ML-r²SCAN+rVV10 gives fcc Pb(111) grown on cubic ZrN(100) (remark: this method failed a lab check) a work of separation of 1.2 J/m^2.
ML-r²SCAN+rVV10 predicts that monoclinic LaTaO₄(100) grown on L12 CuAu₃(111) (remark: this method failed a lab check) has a work of separation of 0.9 J/m^2.